monoclinic PdB<sub>2</sub>O<sub>5</sub> (No. 14) | ML-r2SCAN | static dielectric constant: 10.7
triclinic La<sub>2</sub>SiO<sub>4</sub>(CLi<sub>2</sub>) (No. 2) | ML-r2SCAN | static dielectric constant: 22.1
monoclinic In<sub>7</sub>Fe<sub>7</sub>Te<sub>2</sub>Ir<sub>7</sub>W<sub>3</sub>S<sub>39</sub> (No. 8) | ML-r2SCAN and HSE06 | static dielectric constant: 12.7
tetragonal Ga<sub>2</sub>SiPo (No. 122) | ML-HSE06 | static dielectric constant: 16.2
orthorhombic SrAu<sub>2</sub>SnSe<sub>4</sub> (No. 20) | ML-HSEsol | static dielectric constant: 13.4
monoclinic MnSnNb<sub>2</sub>O<sub>8</sub> (No. 15) | ML-r2SCAN+U, with HSE06's ε∞ | static dielectric constant: 20.8
Ca3SeO6 (P21/c) | ML-r2SCANh | static dielectric constant: 14.0
monoclinic Mg<sub>2</sub>Mn<sub>3</sub>O<sub>8</sub> (No. 12) | ML-r2SCAN+U and HSE06 | static dielectric constant: 12.5